These calculated values have been blurred a little, so none is exact

{"compound": "ferroelectric orthorhombic HfO2", "system": "first-neighbour pair formed by the H interstitial and one Sr atom in place of a host Hf atom", "method": "approximate HSE06", "energy released by the reaction Sr_Hf(-2) + H_i(-1) → Sr_Hf–H_i(-3) [eV]": -0.05}